Properties predicted by machine learning

ML-r2SCAN meta-GGA run on SrCoAl4Si2 (space group P4/mmm) finished: sunlight absorbed by an opaque piece = 46.6 %
ML-r2SCAN meta-GGA run on ScTi₂NiZn₂Al₃ (space group Amm2) finished: sunlight absorbed by an opaque piece = 43.7 %